Rough figures, taken from calculations and perturbed at random

compound, symmetry, case, functional, migration barrier along [1 0 1] [eV]
HfO2, P21/c, "Ti migration by the interstitial mechanism, monoclinic, charge +4", approximate DFT-r2SCAN, 2.15